Machine-learning estimates for possibly hypothetical materials.

When NpHg2K3S6 [C2/m] is calculated with ML-r2SCAN+rVV10, the conduction-band effective mass is 4.6 m₀. We ran ML-r2SCAN on Ba2K2Ge2O7 [P-31m] and found that its conduction-band effective mass is 0.44 m₀. When TcLi2Na3O6 [C2/m] is calculated with ML-r2SCAN, the conduction-band effective mass is 2.05 m₀. When Fe7Ge2O12 [C2/c] is calculated with ML-r2SCAN+U, the conduction-band effective mass is 6.9 m₀. We ran ML-r2SCAN+U+rVV10 on Sn2Ca3O7 [Cmcm] and found that its conduction-band effective mass is 0.39 m₀. We ran ML-r2SCAN+rVV10 on La2Y4Tl6Te9Se3 [P21/m] and found that its conduction-band effective mass is 0.69 m₀. We ran ML-r2SCAN+rVV10 on Sn4CaSe5 [P-6] and found that its conduction-band effective mass is 0.260 m₀. When IrSnSe [Pbca] is calculated with ML-r2SCAN, the conduction-band effective mass is 1.16 m₀. When Mo2Sb2O11 [R32] is calculated with ML-r2SCAN, the conduction-band effective mass is 1.96 m₀. We ran ML-r2SCAN+rVV10 on GaAgTeSe [I2_12_12_1] and found that its conduction-band effective mass is 0.096 m₀. We ran ML-r2SCAN+rVV10 on NF3 [P-1] and found that its conduction-band effective mass is 1.63 m₀. When Sn3Te3As2S15 [Pbcn] is calculated with ML-r2SCAN+rVV10, the conduction-band effective mass is 0.72 m₀.